amorphous Ge$_{49}$S$_{40}$Sn$_{11}$; ML-r2SCAN+rVV10 (remark: a learned potential made the glass); mass density 4.31 g/cm^3
amorphous MgO-B$_{2}$O$_{3}$-Na$_{2}$O (molar ratio 68.4:19.1:12.5); ML-r2SCAN+rVV10 (remark: a learned potential made the glass); mass density 2.61 g/cm^3
amorphous Ga67Au33 oxynitride with 58% N; ML-r2SCAN+rVV10 (remark: a learned potential made the glass); mass density 7.08 g/cm^3
amorphous In$_{2}$O$_{3}$-ZnO-WO$_{3}$-SnO$_{2}$ (molar ratio 39.9:35:14:11.2); ML-r2SCAN+rVV10 (remark: a learned potential made the glass); mass density 6.73 g/cm^3
amorphous B$_{2}$O$_{3}$-SiO$_{2}$ (molar ratio 77:23); ML-r2SCAN+rVV10 (remark: a learned potential made the glass); mass density 2.05 g/cm^3
amorphous La$_{2}$O$_{3}$-TiO$_{2}$ (molar ratio 35.1:64.9); ML-r2SCAN+rVV10 (remark: a learned potential made the glass); mass density 5.30 g/cm^3
amorphous Se$_{55}$Ge$_{37}$B$_{8}$; ML-r2SCAN+rVV10 (remark: a learned potential made the glass); mass density 4.38 g/cm^3
amorphous In32Sn31Mg26Ga11 oxide; ML-r2SCAN+rVV10 (remark: a learned potential made the glass); mass density 5.91 g/cm^3
amorphous In$_{2}$O$_{3}$-Al$_{2}$O$_{3}$-SiO$_{2}$ (molar ratio 59.1:14.8:26.1); ML-r2SCAN+rVV10 (remark: a learned potential made the glass); mass density 5.66 g/cm^3
amorphous Si$_{0.8}$Al$_{0.18}$Ca$_{0.02}$O$_{1.7}$N$_{0.13}$; ML-r2SCAN+rVV10 (remark: a learned potential made the glass); mass density 2.39 g/cm^3
amorphous Ge47Ni23Pb17La13 oxide; ML-r2SCAN+rVV10 (remark: a learned potential made the glass); mass density 5.62 g/cm^3
amorphous Al50Y40Hf10 oxide; ML-r2SCAN+rVV10 (remark: a learned potential made the glass); mass density 4.81 g/cm^3
amorphous Ni78P22 oxide; ML-r2SCAN+rVV10 (remark: a learned potential made the glass); mass density 4.56 g/cm^3
amorphous Ti$_{66}$Te$_{29}$Se$_{5}$; ML-r2SCAN+rVV10 (remark: a learned potential made the glass); mass density 5.30 g/cm^3
amorphous HfO$_{2}$-WO$_{3}$-ZrO$_{2}$ (molar ratio 68:20:12); ML-r2SCAN+rVV10 (remark: a learned potential made the glass); mass density 8.06 g/cm^3
amorphous Co70B21Ta9; ML-r2SCAN (remark: a learned potential made the glass); mass density 9.70 g/cm^3
amorphous Si56Ta27B17 oxide; ML-r2SCAN+rVV10 (remark: a learned potential made the glass); mass density 3.71 g/cm^3
amorphous Nb$_{2}$O$_{5}$-TiO$_{2}$-HfO$_{2}$ (molar ratio 24.2:46:29.8); ML-r2SCAN+rVV10 (remark: a learned potential made the glass); mass density 5.40 g/cm^3
amorphous Hf58Ta25Al17 oxide; ML-r2SCAN+rVV10 (remark: a learned potential made the glass); mass density 8.27 g/cm^3
amorphous Fe$_{68}$B$_{23}$Cu$_{9}$; ML-r2SCAN (remark: a learned potential made the glass); mass density 7.40 g/cm^3
amorphous Te$_{63}$Y$_{25}$S$_{12}$; ML-r2SCAN+rVV10 (remark: a learned potential made the glass); mass density 5.35 g/cm^3
amorphous Si73Al24Ge3 oxide; ML-r2SCAN+rVV10 (remark: a learned potential made the glass); mass density 2.37 g/cm^3
amorphous S$_{64}$In$_{31}$Se$_{5}$; ML-r2SCAN+rVV10 (remark: a learned potential made the glass); mass density 4.03 g/cm^3
amorphous Fe61Co16Ga10Ta13; ML-r2SCAN (remark: a learned potential made the glass); mass density 9.63 g/cm^3